formula & symmetry & functional & plasma frequency [eV] \\
\hline
BiMg2Ru2SbY2 & No. 164 & ML-DFT (r2SCAN) & 2.84 \\
As22Co7Ni28Sn7Sr14 & No. 10 & ML-DFT (r2SCAN) & 2.04 \\
Se2GeZn16 & R3m & ML-DFT (r2SCAN) & 4.37 \\
Mg4Ni8Sb7 & No. 97 & ML-DFT (r2SCAN) & 3.28 \\
Hf3N4Ti & No. 65 & ML-DFT (r2SCAN) & 7.30 \\
GeSnY & No. 174 & ML-DFT (r2SCAN) & 4.48 \\
GaNi3Zn2 & No. 164 & ML-DFT (r2SCAN) & 6.47 \\
La2Mo3Rb3S13Sn & No. 12 & ML-r2SCAN+rVV10 & 0.77 \\